compound, symmetry, method, energy of the lowest plasmon mode [eV]
Au4Ba2PtSr3Zn, P-6m2, ML-r²SCAN, 7.3
AlAu4Ba2Zn3, P-4m2, ML-r²SCAN, 9.2
TaV2Cu, P42/mmc, ML-r²SCAN, 17.3
Ga4RhRuZr2, P31m, ML-r²SCAN, 16.2